{"compound": "amorphous As23Si12Te65", "method": "an ML model of a learned potential", "specific mass [g/cm^3]": 5.05}